# A fitted model's guesses for real and hypothetical materials (not first-principles results)

1. V3Si5Ru4W6 (P21, monoclinic): ML-DFT-r2SCAN imaginary part of the dielectric constant due to interband transitions at 0.75 eV 50
2. CaPt9Si6 (I4/m, tetragonal): ML-DFT-r2SCAN imaginary part of the dielectric constant due to interband transitions at 0.75 eV 36
3. ZrAgB2Ir4Rh4 (P4/mmm, tetragonal): ML-DFT-r2SCAN imaginary part of the dielectric constant due to interband transitions at 0.75 eV 53
4. Mg3ScPPt10W (F-43m): ML-DFT-r2SCAN imaginary part of the dielectric constant due to interband transitions at 0.75 eV 53
5. Ti2CO (I41/amd): ML-DFT-r2SCAN imaginary part of the dielectric constant due to interband transitions at 0.75 eV 32
6. Pb2Se (Cmm2, orthorhombic): ML-r²SCAN+rVV10 imaginary part of the dielectric constant due to interband transitions at 0.75 eV 18
7. Zr2Rh3Au (R-3m): ML-DFT-r2SCAN imaginary part of the dielectric constant due to interband transitions at 0.75 eV 54
8. Ti5Pt6Ca (C2/m, monoclinic): ML-DFT-r2SCAN imaginary part of the dielectric constant due to interband transitions at 0.75 eV 54
9. Ga4AuNiSr2 (Amm2, orthorhombic): ML-DFT-r2SCAN imaginary part of the dielectric constant due to interband transitions at 0.75 eV 41
10. Au4Pr3Ge4 (Immm, orthorhombic): ML-DFT-r2SCAN imaginary part of the dielectric constant due to interband transitions at 0.75 eV 28
11. PdBa8P2 (C2/m, monoclinic): ML-DFT-r2SCAN imaginary part of the dielectric constant due to interband transitions at 0.75 eV 21
12. Ni3RhGa4 (I4/mmm): ML-DFT-r2SCAN imaginary part of the dielectric constant due to interband transitions at 0.75 eV 30
13. Ag3Pd2La2 (Cm, monoclinic): ML-DFT-r2SCAN imaginary part of the dielectric constant due to interband transitions at 0.75 eV 41
14. InZn2Pd3 (P4/mmm, tetragonal): ML-DFT-r2SCAN imaginary part of the dielectric constant due to interband transitions at 0.75 eV 21
15. Cu2Ni3Fe (P4/mmm, tetragonal): ML-DFT-r2SCAN imaginary part of the dielectric constant due to interband transitions at 0.75 eV 43
16. Co2La3Ba3Si2 (R-3, rhombohedral): ML-DFT-r2SCAN imaginary part of the dielectric constant due to interband transitions at 0.75 eV 30